Learned estimates of DFT results for materials that may not exist (not simulated directly)

Q: What does ML-r2SCAN+rVV10 with HSE06 band edges give for C2/m SrBi2O4(100) on I4/mmm OsAl2(001)?
A: The VBM of SrBi2O4 relative to OsAl2 is -2.70 eV.